formula  space group  theory  result
CoCu8In4Zr3  #59  ML-r²SCAN  absorption cross section per unit volume of a small sphere in water from 700 to 1350 nm 5.3 μm²/μm³
AuLa5Ni4  #71  ML-r²SCAN  interband ε2 at 1.25 eV 25